Machine-learning estimates, not calculations

## cubic NaBr(110) on a monoclinic Ba2ZnO3(010) substrate
surrogate r2SCAN+rVV10 results
interfacial work of separation: 0.4 J m⁻²

## rhombohedral Ti5Al2C3(0001) on a β-Zr2N2S(0001) substrate
surrogate r2SCAN+rVV10 results
remark: this method failed a lab check: work of separation
interfacial work of separation: 3.5 J m⁻²

## cubic LaS(100) on a tetragonal Mo2B(211) substrate
surrogate r2SCAN+rVV10 results
interfacial work of separation: 2.2 J m⁻²

## hexagonal Be(0001) on an orthorhombic Zn2SnO4(101) [spinel (111)] substrate
surrogate r2SCAN+rVV10 results
remark: this method failed a lab check: work of separation
interfacial work of separation: 2.4 J m⁻²

## Pm-3m Ti3InN(100) on P63/mmc Zr(10-11)
surrogate r2SCAN+rVV10 results
interfacial work of separation: 3.7 J m⁻²

## hexagonal MoN(11-20) on an aragonite-type NdBO3(011) substrate
surrogate r2SCAN+rVV10 results
remark: this method failed a lab check: work of separation
interfacial work of separation: 2 J m⁻²

## hexagonal Zr(10-10) on a hexagonal Mo2GaC(10-12) substrate
surrogate r2SCAN+rVV10 results
interfacial work of separation: 4.6 J m⁻²

## hexagonal Re(10-11) on a L21 Co2FeAl(110) substrate
surrogate r2SCAN+rVV10 results
interfacial work of separation: 5.3 J m⁻²

## monoclinic Ni3Sn4(100) on a hexagonal LiO(0001) substrate
surrogate r2SCAN+rVV10 results
remark: this method failed a lab check: work of separation
interfacial work of separation: 2.7 J m⁻²

## Pnma PtSi(011) on Pm-3m YPt3(100)
surrogate r2SCAN+rVV10 results
interfacial work of separation: 4 J m⁻²

## fcc Ni(100) on an orthorhombic Ag2SeO4(001) substrate
surrogate r2SCAN+rVV10 results
remark: this method failed a lab check: work of separation
interfacial work of separation: 2.4 J m⁻²

## orthorhombic HfSi2(021) on a trigonal CaCd2Sb2(0001) substrate
surrogate r2SCAN+rVV10 results
remark: this method failed a lab check: work of separation
interfacial work of separation: 1 J m⁻²

## tetragonal CoPt(001) on a rhombohedral NiBr2(0001) substrate
surrogate r2SCAN+rVV10 results
remark: this method failed a lab check: work of separation
interfacial work of separation: 0.4 J m⁻²

## fcc Rh(111) on an orthorhombic IrSi(010) substrate
surrogate r2SCAN+rVV10 results
interfacial work of separation: 4.4 J m⁻²

## Pmn21 Te2SO7(010) on C2/m As2Te3(100)
surrogate r2SCAN+rVV10 results
interfacial work of separation: 0.1 J m⁻²

## cubic LaRh2(110) on a hexagonal Ti2GaC(0001) substrate
surrogate r2SCAN+rVV10 results
interfacial work of separation: 4.2 J m⁻²